Q: What does ML-DFT-r2SCAN give for HfNiAs₂ (space group Pnma)?
A: The electronic DOS at the Fermi energy is 0.35 per eV per atom.

Task: estimate the ML-DFT-r2SCAN result for Ca₃FeCu₃Ge₁₃ (space group R3m).
Answer: electronic DOS at the Fermi energy 0.31 per eV per atom

Task: estimate the ML-DFT-r2SCAN result for Pd5ScCd (space group P4/mmm).
Answer: electronic DOS at the Fermi energy 0.45 per eV per atom

Task: estimate the ML-DFT-r2SCAN result for MnTiAg (space group P4/nmm).
Answer: electronic DOS at the Fermi energy 0.58 per eV per atom

Task: estimate the ML-DFT-r2SCAN result for V₇Ga₈CoOs₁₄ (space group P4̄m2).
Answer: electronic DOS at the Fermi energy 0.28 per eV per atom

Q: What does ML-r2SCAN+rVV10 give for Pr₄Mg₃Cd₆AgSb₁₁ (space group R3̄m)?
A: The electronic DOS at the Fermi energy is 0.16 per eV per atom.

Task: estimate the ML-DFT-r2SCAN result for Mo₂Al₁₃ (space group P1̄).
Answer: electronic DOS at the Fermi energy 0.25 per eV per atom

Task: estimate the ML-DFT-r2SCAN result for LiIr8O10 (space group I41/amd).
Answer: electronic DOS at the Fermi energy 0.47 per eV per atom

Q: What does ML-r2SCAN+rVV10 give for Sr2Sn2As2P (space group C2/m)?
A: The electronic DOS at the Fermi energy is 0.20 per eV per atom.

Q: What does ML-DFT-r2SCAN give for SrMg4Ga8Bi6Pt (space group Imma)?
A: The electronic DOS at the Fermi energy is 0.21 per eV per atom.

Task: estimate the ML-DFT-r2SCAN result for Cu₅Ag₄In (space group P4/mmm).
Answer: electronic DOS at the Fermi energy 0.27 per eV per atom

Task: estimate the ML-DFT-r2SCAN result for Sn3As2Pd20Au2 (space group C2/m).
Answer: electronic DOS at the Fermi energy 0.39 per eV per atom